ML-DFT-r2SCAN gives the (111) surface of Ba2HfO4 (space group Pbam) an ionization potential of 3.76 eV.
ML-r2SCAN+rVV10 gives a (221) slab of Li$_2$SiHg$_2$P$_6$ (space group P4/mcc) an ionization potential of 4.76 eV.
ML-DFT-r2SCAN predicts that a (10$\bar{1}$) slab of Li$_2$Np$_2$TcO$_5$F$_5$ (space group P2$_1$) has an ionization potential of 4.72 eV.
ML-r2SCAN+rVV10 predicts that a (10$\bar{1}$) slab of NaSbBr$_4$ (space group P2/c) has an ionization potential of 6.63 eV.
ML-DFT-r2SCAN gives a (211) slab of cubic zinc fluorozirconate an ionization potential of 9.47 eV.
ML-DFT-r2SCAN predicts that the (01-11) surface of Ga4Tl2O9 (space group P-3c1) has an ionization potential of 6.74 eV.
ML-DFT-r2SCAN gives a (110) slab of RbHgCaH$_3$S (space group I4mm) an ionization potential of 5.02 eV.
ML-r2SCAN+rVV10 predicts that the (010) surface of Cu2TcBr6 (space group P1) has an ionization potential of 6.15 eV.
ML-r2SCAN+rVV10 gives a (02$\bar{2}$1) slab of InGe$_2$SbTe$_6$ (space group R3) an ionization potential of 5.14 eV.
ML-DFT-r2SCAN gives a (0001) slab of ordered Sc$_{0.25}$Ga$_{0.75}$N (space group P6$_3$mc) an ionization potential of 5.21 eV.
ML-r2SCAN+rVV10 predicts that the (101) surface of K2Mn3S4 (space group P2/c) has an ionization potential of 3.95 eV.
ML-DFT-r2SCAN predicts that a (01$\bar{1}$5) slab of Ca$_3$Ge$_2$S$_2$ (space group R$\bar{3}$m) has an ionization potential of 3.46 eV.